Crystal & Space group & Case & Method & Remark & Result \\
\hline
chalcopyrite silver gallium telluride & - & - & ML-r2SCAN and r2SCAN+rVV10 & - & static permittivity 12.1 \\
C$_{8}$H$_{8}$Pd$_{2}$N$_{6}$O$_{11}$Zn & P-1 & - & ML-r2SCAN+rVV10 & - & hole mass 11.9 m_e \\
Mn$_{3}$Pd$_{5}$Sn$_{2}$ & R-3m & (11-20)-oriented surface & an ML model of the study of adsorption in HSE06+D4 (starting from r2SCAN's structures) & - & adsorption energy of CO by HSE06+D4 -1.11 eV \\
InGeTe$_{3}$ & P-31m & temperature: 300 & ML-DFT (r2SCAN) & - & mean lattice thermal conductivity with one isotope of each element at 300 K by the Boltzmann equation in r2SCAN 1.63 W/(m K) \\
Fm-3m Pd(111) on R-3m Bi2GeTe4(0001) & - & - & ML-r2SCAN+rVV10 & this method failed a lab check & work of separation 1.76 J/m² \\
antimony trifluoride (SbF$_{3}$) & Pnma & T = 300 K & ML-DFT (r2SCAN) & - & isotopically pure lattice thermal conductivity 1.06 W/(m K) \\
Zr in Ta at 400 K & - & - & ML-DFT (r2SCAN) & - & free energy of segregation to grain boundaries -0.55 eV \\
Bi5Nb2Mn & Pbam & - & ML-DFT (r2SCAN) & - & energy of formation 0.00 eV/atom \\
WO$_{3}$ (001) (P4/nmm) covered by PtSn$_{2}$ (111) (Fm-3m) & - & - & ML-r2SCAN+rVV10 with HSE06 band edges & this method failed a lab check & electron barrier -0.55 eV \\
monolayer GeS on AuIn2(111) & - & - & ML-r2SCAN+rVV10 with HSE06 band edges & this method failed a lab check & electron barrier 0.87 eV \\
LiIn$_{5}$S$_{8}$ & F-43m & T = 300 K & ML-DFT (r2SCAN) & - & isotopically pure lattice thermal conductivity 4.0 W/(m K) \\
interface between Rh (001) and In$_{2}$O$_{3}$ (01−12) (corundum type) & - & - & ML-r2SCAN+rVV10 with HSE06 band edges & - & electron barrier 0.03 eV \\
Y$_{3}$Ga$_{2}$ & Fddd & (115)-oriented surface & ML-DFT (r2SCAN) & - & surface energy 1.18 J/m2 \\
Li$_{2}$MnSnS$_{4}$ & Pc & - & ML-HSE06+D3 & - & predicted band gap 3.17 eV \\
strontium hafnate (SrHfO$_{3}$) & Pnma & Hf/Sr site exchange, charge: 0 & ML-DFT (r2SCAN) & - & energy to exchange two nearby atoms 4.48 eV \\
Sr$_{2}$Ag$_{5}$Al$_{5}$ & Pmmm & - & ML-hybrid DFT (HSE06) & - & predicted band gap 0.00 eV \\
Mg$_{4}$BeS$_{5}$ & P3m1 & - & ML-hybrid DFT (HSE06) & - & electronic permittivity 3.94 \\
Ru$_{2}$Au$_{2}$Si & I4mm & - & ML-DFT (r2SCAN) & - & bulk modulus 195 GPa \\
In0.75Ga0.25As/In0.5Al0.4375Ga0.0625As on InP(001) & - & - & ML-HSE06 with spin–orbit coupling & this method failed a lab check & hole barrier from the first layer into the second 0.30 eV \\
MoAl5 on diamond(111) & - & - & ML-DFT (r2SCAN) & - & interface energy 2.98 J/m² \\
nickel(II) sulfide (NiS) & P-3m1 & - & ML-r2SCAN+rVV10 & - & plasma frequency 3.81 eV \\
Ga$_{19}$As$_{34}$Se$_{47}$ glass (at.%) & - & - & ML-r2SCAN+D3 & a learned potential made the glass & formation energy -0.24 eV/atom \\
BaAgGaF6 & P312 & - & ML-hybrid DFT (HSE06) & - & predicted band gap 4.90 eV \\
(TeO$_{2}$)$_{0.352}$(GeO$_{2}$)$_{0.352}$(Ga$_{2}$O$_{3}$)$_{0.099}$(PbO)$_{0.198}$ glass & - & - & ML-r2SCAN+rVV10 & a learned potential made the glass & formation energy -1.51 eV/atom \\
CaLiScTe3 & P21/m & - & ML-hybrid DFT (HSE06) & - & predicted band gap 1.29 eV \\
NaK3Sb2O5 & Cm & - & ML-DFT (r2SCAN) & - & energy of formation -1.67 eV/atom \\
In$_{11}$Sb$_{55}$Se$_{34}$ glass (at.%) & - & - & ML-r2SCAN with HSE06's shift & a learned potential made the glass; this method failed a lab check & predicted Tauc gap 0.33 eV \\
Sr$_{2}$SnS$_{4}$ (010) (Ama2)/Si$_{3}$Ge (112) (P-4m2) [diamond structure (110)] interface & - & - & ML-r2SCAN+rVV10 with HSE06 band edges & - & valence offset (film less substrate) -2.04 eV \\
interface between Nb (110) and TaN (001) (rock salt type) & - & - & ML-r2SCAN+rVV10 & this method failed a lab check & work of separation 3.50 J/m² \\
C$_{14}$H$_{16}$N$_{2}$S$_{2}$ & P2$_{1}$/c & - & ML-r2SCAN+rVV10 & - & shear modulus 5.1 GPa \\
Ta$_{48}$N$_{49}$H$_{3}$ glass (at.%, 2.577 g/cc) & - & - & ML-r2SCAN+rVV10 & a learned potential made the glass & Young's modulus 269 GPa \\
MoTe$_{2}$ (0001) (P6$_{3}$/mmc) covered by Cu$_{3}$Ge (100) (Pmmn) & - & - & ML-r2SCAN+rVV10 with HSE06 band edges & this method failed a lab check & electron barrier 0.38 eV \\